Calculated results with some random noise added

- c-Si, Ga substituting for Si adjacent to the F interstitial: approximate HSE06 binding energy (positive if they attract) (Ga_Si(-1) + F_i(+1) → Ga_Si–F_i(0)) 0.92 eV
- α-quartz SiO2, F on O's site next to N on O's site: approximate HSE06 (remark: F_O–N_O(0) has rearranged away from the named sites; the host may rearrange around F_O(0)) neutral complex dissociation energy 5.54 eV
- InGaZnO4 [P2/m], N_O-W_In complex, an ordered alloy: approximate HSE06 (remark: N_O–W_In(+7) has rearranged away from the named sites; N_O–W_In(+7) may not be converged; N_O–W_In(+5) is lower with its parts further apart; the host may rearrange around N_O–W_In(+5); N_O–W_In(+5) may not be converged) transition level for +7/+5 relative to the VBM 0.37 eV
- α-quartz GeO2 [P3121], first-neighbour pair formed by substitutional Hf on the Ge site and the Y_Ge substitutional defect: approximate HSE06 (remark: Hf_Ge–Y_Ge(0) is lower with its parts further apart; Hf_Ge–Y_Ge(-1) is lower with its parts further apart) 0/-1 thermodynamic level (from VBM) 2.65 eV
- monoclinic HfO2 [P21/c], substitutional Mg on the Hf site directly beside Zr substituting for Hf: approximate HSE06 charge-neutral pair binding energy 0.19 eV
- α-Al2O3, Ga_Al substitution beside C at an Al site: approximate HSE06 (remark: C_Al–Ga_Al(-1) has rearranged away from the named sites) pair binding energy (C_Al(-1) + Ga_Al(0) → C_Al–Ga_Al(-1)) 0.41 eV
- ZrO2, interstitial Pd atom in charge state +2, monoclinic: approximate r2SCAN energy barrier for diffusion (excluding formation) (within the (1 0 0) plane) 3.36 eV